ML-r2SCAN+rVV10 gives a kesterite Ag2ZnSiS4(110) slab an ionisation energy of 6.15 eV.

ML-r2SCAN+rVV10 predicts that the (0001) surface of Mg5CdS6 (space group P31m) has an ionisation energy of 6.34 eV.